A fitted model's guesses for real and hypothetical materials:

Task: estimate the ML-r2SCAN, quasi-harmonic to first order result for trigonal PbTa2O6 [P-31m].
Answer: α_V/3 at 300 K (r2SCAN) 6.8 10⁻⁶/K

Q: What does ML-r²SCAN give for hexagonal Ga7YP8 [P6_322]?
A: The direction-averaged coefficient of linear thermal expansion (CLTE) at 300 K is 6.9 10⁻⁶/K.